# Properties predicted by machine learning for known or invented materials

Task: estimate the ML-r2SCAN result for ordered AsTe0.5Se2.5 (space group #63).
Answer: bulk modulus 19 GPa

Q: What does ML-r2SCAN+rVV10 give for amorphous Sb16Ge17Te64Se3 (remark: a learned potential made the glass)?
A: The formation energy is 0.0 eV/atom.

Q: What does ML-r2SCAN give for V2SiO4(113) surface (space group #70) (from the bulk band edges)?
A: The ionization potential is 4.0 eV.

Task: estimate the ML-HSE06 + SOC result for the InAs/AlAsSb (Sb fraction 0.9375) heterojunction on a (001) GaSb substrate (remark: this method failed a lab check).
Answer: hole barrier from the first layer into the second -0.2 eV

Q: What does ML-r2SCAN give for the neutral silicon vacancy (V_{Si}) in spinel cadmium orthosilicate (Si-rich regime)?
A: The formation energy is 12.6 eV.

Task: estimate the ML-r2SCAN result for YHoPb4 (space group #15).
Answer: bulk modulus 54 GPa

Task: estimate the ML-r2SCAN result for amorphous Si0.89Sr0.11O1.89 (remark: a learned potential made the glass).
Answer: formation energy -3.0 eV/atom

Task: estimate the ML-HSE06 result for a nitrogen dopant on an oxygen site (N_{O}) in SrGaTaO5 (space group #15) (remark: further charges may be stable).
Answer: transition level above valence band (0/-1) 2.0 eV

Q: What does ML-r2SCAN give for K4Mg2OSe3 (space group #8)?
A: The mean linear thermal expansion at 300 K is 22 ppm/K.

Task: estimate the ML-r2SCAN with HSE06 band edges result for ErSb on Si(001), with segregated Cl (remark: this method failed a lab check; 4f levels left out).
Answer: electron barrier 0.4 eV

Task: estimate the ML-r2SCAN+rVV10 with HSE06 band edges result for the β-Mg2Si (110)/β-TeO3 (10-11) heterointerface.
Answer: valence offset (film less substrate) 3.3 eV

Q: What does ML-r2SCAN+rVV10 with HSE06 band edges give for the 1L-MoTe2/PdBi2 interface (remark: this method failed a lab check)?
A: The electron barrier is 0.4 eV.